Estimates, from a fitted model

Columns: ML-estimated energy gap [eV]; ML-estimated Young's modulus [GPa]; ML-estimated volume modulus [GPa]
NaBr0.96N0.04 = 6.1 28 20.7
CsMgMn0.01Cl2.99 = 8.1 26 20.3
CsPb2Cl0.96Br4.04 = 3.8 19 13.9
Lu0.9Pr0.1PO4 = 8.4 170 160
Cu2ZnSn0.93Si0.07S4 = 1.6 80 73
K2HgS2(H2Te)2 = 2.0 17 14.4
Li0.85Ag0.15GaSe2 = 2.6 50 41.0
Na2CdSe0.77S1.23O8 = 4.9 56 45.8
Pb0.89Cd0.11I2 = 2.5 19 15.4
CaCd5Si3P8 = 1.8 90 72
SiSbAs = 0.71 79 55
Rb0.2K0.8Cl = 8.2 23 17.8
YbS0.01Se0.99Br = 2.1 40 28.6
Eu0.98Yb0.02H2 = 1.7 65 39.0
Cs3Bi1.18Sb0.82Br9 = 2.4 18 13.8
Cs2NaTbBr6 = 5.4 22 16.5
Sb2Se2.76S0.24 = 1.2 35 29.4
PbTe0.76Se0.24 = 0.26 61 43.4
Na2La2Sb1.98Al0.02S9 = 2.1 43 35.3
SrPdF6 = 2.9 53 42.6
Cd0.97Ca0.03SF0.06 = 2.5 46 59
Li2V2Cu3Se6S7 = 1.0 42 34.8
Ag2In1.95Ga0.05SiSe6 (Cc) = 1.7 41 36.7
Sn0.77Ca0.23S = 1.2 58 44.6